Machine-learning estimates, not calculations

1. monoclinic hafnium(IV) oxide, silver-on-hafnium substitution complexed with a nickel interstitial: estimated HSE06 complex binding energy for Fermi level at the conduction band minimum (positive if bound) 0.49 eV
2. alpha-aluminum(III) oxide [R-3c], scandium-on-aluminum substitution complexed with a copper interstitial: ML-predicted HSE06 complex binding energy for Sc<sub>Al</sub><sup>×</sup> + Cu<sub>i</sub><sup>•••</sup> -> (Sc<sub>Al</sub>–Cu<sub>i</sub>)<sup>•••</sup> (positive if bound) 0.29 eV
3. β-gallium sesquioxide [C2/m], indium-on-gallium substitution complexed with a vanadium interstitial: surrogate HSE06 complex binding energy for In<sub>Ga</sub><sup>×</sup> + vanadium<sub>i</sub><sup>•</sup> -> (In<sub>Ga</sub>–vanadium<sub>i</sub>)<sup>•</sup> (positive if bound) 0.09 eV